| compound | functional | remark | interfacial work of separation [J m⁻²] |
|---|---|---|---|
| Na(110) on Sn-ended CaSnO3(010) (orthorhombic perovskite structure) | ML-r²SCAN+rVV10 | this method failed a lab check | 1.62 |